ML-r²SCAN+rVV10 gives Na₂YBiTe₄ in P2/m, no. 10 (at 300 kelvin) a monoisotopic lattice thermal conductivity of 1.56 W/m·K.

ML-r²SCAN+rVV10 gives glassy Al₀.₄₄Si₀.₃₆Hf₀.₂O₁.₇₈ (remark: a learned potential made the glass) a Young's modulus of 108 GPa.

ML-DFT-r2SCAN gives the (10-1) surface of Mg2Ta2O7 in C2/m an ionization potential (IP) of 7.58 eV.

ML-DFT-HSE06 gives YVSeO₆(0001) surface in P-31c, no. 163 (from the bulk band edges) an ionization potential (IP) of 7.54 eV.

ML-DFT-r2SCAN gives Cd3Ta4O12F2 in C2/c an estimated bandgap of 3.84 eV.

ML-RPBE gives CaCu₃Al₂(110) surface in Cmmm, no. 65 a DFT-RPBE adsorption energy E_ads of H of -0.37 eV.

ML-DFT-r2SCAN predicts that Sc₆YAl₅ in Cmmm, no. 65 has a plasma frequency of 2.70 eV.

ML-DFT-r2SCAN gives the (Ca_Y + Y_Ca) defect complex in YCa₂Cu in P4/mmm, no. 123 (charge: 0) an energy cost of swapping two nearby atoms of 0.20 eV.

ML-DFT-r2SCAN gives Li₂MgNb₄O₈(100) surface in P-1, no. 2 (from the bulk band edges) an ionization potential (IP) of 2.73 eV.

ML-DFT-r2SCAN predicts that Y5Ni2Te in I4/mcm has an enthalpy of formation of -0.58 eV atom⁻¹.

ML-DFT-r2SCAN predicts that Zr₅Ta₄Cu in P4/mmm, no. 123 has a bulk elastic modulus of 127 GPa.

ML-r²SCAN with HSE06 band edges gives Mg on Ga's site in GaAlP2 in I-42d (in the growth that favours it most) (remark: further charges may be stable) a formation energy ΔEf with the Fermi level at the center of the bandgap of 0.54 eV.

ML-DFT-r2SCAN predicts that ZrO₂ with a PtMg metal gate (remark: a learned potential made the glass) has a work of adhesion Wad for rigid separation of 2.30 J m⁻².

an ML model of a dielectric-dependent hybrid+SOC gives the β-In₀.₅Ga₁.₅O₃/β-Al₀.₅Ga₁.₅O₃ heterojunction, pseudomorphic on β-Al₀.₇₅Ga₁.₂₅O₃(−201) (remark: this method failed a lab check) a hole barrier from β-In₀.₅Ga₁.₅O₃ into β-Al₀.₅Ga₁.₅O₃ of 0.40 eV.

ML-DFT-r2SCAN gives Na₅TlF₈ in I-4, no. 82 (remark: without LO-TO splitting) a highest Γ-point phonon frequency of 411 cm^-1.

ML-r²SCAN+U predicts that the (11-21) surface of Ca5Ni2O9 in P321 has an E_surf of 1.36 J m⁻².

ML-DFT-r2SCAN predicts that Ba6AuZn5 in P21/m has a shear elastic modulus of 9.1 GPa.

ML-DFT-HSE06 gives Mg₄MnTe₄Se(210) surface in I-4, no. 82 (from the bulk band edges) an ionization potential (IP) of 6.44 eV.

ML-r²SCAN with HSE06 band edges gives a CoGa₃/Si(110) Schottky junction (remark: this method failed a lab check) a φBn of 0.55 eV.

ML-r²SCAN+rVV10 gives Sc₅Sn₂Te₂(100) surface in Cmce, no. 64 a work function of 3.73 eV.

ML-r²SCAN+rVV10 gives the (201) surface of Mg2Cu2SnGe in P-4m2 an E_surf of 1.19 J m⁻².

ML-DFT-r2SCAN gives a neutral vacant silicon site (Va_{Si}) in La₂Zn₂Si₃ in Cmcm, no. 63 (Si-rich regime) an energy of formation of 0.88 eV.

ML-DFT-HSE06 predicts that In(NH₃)F₃ in R3c, no. 161 has an estimated bandgap of 5.94 eV.

ML-RPBE predicts that Rh₄Au₃Zn(114) surface in I4/mmm, no. 139 has a DFT-RPBE adsorption energy E_ads of O of 0.88 eV.

ML-DFT-r2SCAN predicts that the (110) surface of Cs5Ge3 in P1 has an E_surf of 0.13 J m⁻².

ML-r²SCAN+rVV10 gives amorphous Si77Co23 oxynitride with 66% N (remark: a learned potential made the glass) a formation energy per atom (E_form) of -1.48 eV atom⁻¹.

an ML model of a dielectric-dependent hybrid+SOC gives the AgNbO₃/SrTiO₃ heterojunction, pseudomorphic on AgNbO₃(001) (remark: this method failed a lab check) an electron barrier from AgNbO₃ into SrTiO₃ of 0.64 eV.

ML-r²SCAN+rVV10 with HSE06 band edges gives the InSe(0001) (P-6m2)/4H SiC(11-20) heterointerface a hole barrier from InSe into SiC of 0.44 eV.

ML-DFT-PBEsol gives Y₄SiPS₂(100) surface in I4/mmm, no. 139 a work function of 3.25 eV.

ML-r²SCAN+rVV10 predicts that a film of Cu(111) on delafossite-type PdCoO₂(01−12) (remark: this method failed a lab check) has an interface separation energy of 2.11 J m⁻².

ML-DFT-HSE06 gives glassy Se₀.₄₄Sb₀.₂₄Al₀.₁₈Ge₀.₁₄ (remark: a learned potential made the glass) an estimated band gap Eg excluding band-tail states of 1.86 eV.

ML-r²SCAN+rVV10 gives double-layer CrSbTe₄ (remark: this method failed a lab check) a separation energy per unit area of 0.364 J m⁻².